Machine-learning estimates for materials that may not exist

Task: estimate the ML-r²SCAN+rVV10 result for Ag(001) on OsB2(210) (ruthenium diboride structure) (remark: this method failed a lab check).
Answer: work of separation 2.3 J/m²